Output of a DFT surrogate for materials that may not exist (not calculations):

* triclinic Ag2Mg(NO3)4 (#2), neutral N monovacancy, N-rich: ML-DFT (r2SCAN) unrelaxed defect formation energy 6.6 eV
* Mg2Cu3Ni3C4 (P4/mmm): ML-DFT (r2SCAN) Im ε_inter at ħω = 1.25 eV 19.2
* tetragonal Ta9Ti6Ga2Mo4 (#123): ML-DFT (r2SCAN) (remark: probably metallic, and in good metals electrons carry most of the heat) minimum lattice thermal conductivity κ_min 0.779 W/(m K)
* tetragonal YMgCo6 (#123): ML-DFT (r2SCAN) ρλ along the most favorable axis 13.5 ×10⁻¹⁶ Ω m²
* Ir2P in contact with ZnS(001): ML-r2SCAN with HSE06 band edges (remark: this method failed a lab check) Schottky barrier height for holes 1.91 eV
* tetragonal La2GeAuN (#123): ML-DFT (r2SCAN) Im ε_inter at ħω = 1.25 eV 18.0
* tetragonal SrHgF4 (#141): ML-r2SCAN + SOC CB spin splitting 0.0 meV
* orthorhombic Mg8NiAg2 (#71): ML-DFT (r2SCAN) ħω_p,min 5.05 eV
* triclinic ThSi (#2): ML-DFT (r2SCAN) LSPR quality factor −ε′/ε″ (λ = 633 nm) 0.07
* LiBi2SnSe4 (P2/m): ML-r2SCAN+rVV10 SOC-corrected cohesive energy 2.88 eV atom⁻¹
* N18F16 (P-1): ML-r2SCAN + SOC r2SCAN gap with SOC 1.71 eV
* tetragonal Pd5MoW4 (#123): ML-DFT (r2SCAN) mean sound speed 3.02 km s⁻¹